Surrogate-model predictions

[ML-estimated HSE06] 4H-SiC, Cr interstitial adjacent to an extra N atom between lattice sites (remark: shallow levels aren't counted): +1/0 level relative to the VBM = 1.98 eV
[surrogate HSE06] rutile SnO2, complex of substitutional As on the O site and the La-on-Sn substitution at nearest-neighbour separation (remark: shallow levels aren't counted): thermodynamic +4/+2 level above the valence band = 1.45 eV
[surrogate HSE06] zinc-blende CdTe (F-43m), F_Te-C_i pair (remark: shallow levels aren't counted): transition level above valence band (+3/+1) = 0.09 eV
[ML-estimated HSE06] BN (F-43m), In_B substitution paired with interstitial F (remark: shallow levels aren't counted): position of the 0/-1 level above the VBM = 1.48 eV
[surrogate HSE06] diamond cubic Si, Na at an interstitial site and Li at an interstitial site side by side (remark: shallow levels aren't counted): +2/0 charge-state transition energy above the VBM = 0.98 eV
[estimated HSE06] polar orthorhombic HfO2, complex of Br on the O sublattice and F occupying one O site at nearest-neighbour separation (remark: shallow levels aren't counted): +2/0 level, VBM-referenced = 5.02 eV
[ML-predicted HSE06] alpha-CaF2, As_F-Ca_F complex (remark: shallow levels aren't counted): transition level above valence band (+2/+1) = 4.27 eV
[surrogate HSE06] alpha-Al2O3 (R-3c), Sn on Al's site next to interstitial Mn (remark: shallow levels aren't counted): ε(-1/-2) referenced to the valence band edge = 7.53 eV
[surrogate HSE06] germanium, Bi at a Ge site next to a Mn interstitial (remark: shallow levels aren't counted): transition level above valence band (+2/+1) = 0.35 eV
[surrogate HSE06] β-Si3N4, nearest-neighbour configuration of substitutional Zn on the Si site and substitutional I on the N site (remark: shallow levels aren't counted): +1/0 charge-state transition energy above the VBM = 0.71 eV
[estimated HSE06] bulk 2H-WS2, complex of substitutional sulfur on the tungsten sublattice and a copper atom at an interstitial site (remark: shallow levels aren't counted): thermodynamic charge transition level (+1/0) from the valence band = 0.32 eV
[surrogate HSE06] baddeleyite (ZrO2), Be on Zr's site next to Y on Zr's site (remark: shallow levels aren't counted): transition level above valence band (-1/-3) = 1.89 eV